{"compound": "InSi7SnPt19", "space_group": "P4/mmm", "method": "ML-r2SCAN meta-GGA", "D(E_F) with spin-orbit interaction [per eV per atom]": 0.216}